Estimates for ideal, clean interfaces

Task: estimate the surrogate r²SCAN+rVV10 result for P21/c Co2Al9 (011) grown on Pm-3m FeCo (110).
Answer: work of interfacial separation 3.7 J m⁻²

Task: estimate the surrogate r²SCAN+rVV10 result for I4/mcm Hf2Si (101) grown on Pm-3m TiTc (100).
Answer: work of interfacial separation 4.8 J m⁻²

Task: estimate the surrogate r²SCAN+rVV10 result for I4/mcm Fe2B (101) grown on Cmcm TiSi2 (001).
Answer: work of interfacial separation 3.7 J m⁻²

Q: What does surrogate r²SCAN+rVV10 give for Pm-3m FeNi3 (111) grown on I4/m Ba2CaWO6 (110) (remark: this method failed a lab check: work of separation)?
A: The work of interfacial separation is 1.3 J m⁻².

Q: What does surrogate r²SCAN+rVV10 give for Pm-3m YPt3 (100) grown on Pm-3m SrTl (100)?
A: The work of interfacial separation is 3.2 J m⁻².

Q: What does surrogate r²SCAN+rVV10 give for Fm-3m NbC(100) on P63/mmc LiO(10-12) (remark: this method failed a lab check: work of separation)?
A: The work of interfacial separation is 3.7 J m⁻².

Task: estimate the surrogate r²SCAN+rVV10 result for P-62m Pt2Ge (11-21) grown on Pm-3m YPd3 (111).
Answer: work of interfacial separation 3.1 J m⁻²

Task: estimate the surrogate r²SCAN+rVV10 result for Pm-3m NbO (100) grown on F-43m ZnTe (110) (remark: this method failed a lab check: work of separation).
Answer: work of interfacial separation 1.6 J m⁻²

Q: What does surrogate r²SCAN+rVV10 give for Fd-3m YNi2 (111) grown on P63/mmc C (0001)?
A: The work of interfacial separation is 1.6 J m⁻².

Q: What does surrogate r²SCAN+rVV10 give for F-43m GaP (100) grown on Pm-3m Sr3BiN (100)?
A: The work of interfacial separation is 1.7 J m⁻².

Q: What does surrogate r²SCAN+rVV10 give for Fm-3m PbS(111) on R-3m SrZrN2(10-14)?
A: The work of interfacial separation is 0.8 J m⁻².

Task: estimate the surrogate r²SCAN+rVV10 result for Ca(111) on AlN(10−10) (wurtzite structure) (remark: this method failed its lab check).
Answer: work of separation (WoS) 1.8 J m⁻²

Q: What does surrogate r²SCAN+rVV10 give for Pm-3m HoHg(111) on Pnma Ru4Si3(010)?
A: The work of interfacial separation is 3 J m⁻².

Q: What does surrogate r²SCAN+rVV10 give for Cmc21 Bi2SiO5 (110) grown on Fm-3m Mg2Si (110)?
A: The work of interfacial separation is 1.8 J m⁻².

Q: What does surrogate r²SCAN+rVV10 give for P63/mmc Co (10-10) grown on P4/mmm Ca3BN3 (110) (remark: this method failed a lab check: work of separation)?
A: The work of interfacial separation is 1.9 J m⁻².

Task: estimate the surrogate r²SCAN+rVV10 result for P63/mmc VP (10-10) grown on Fm-3m Pb (111).
Answer: work of interfacial separation 1.2 J m⁻²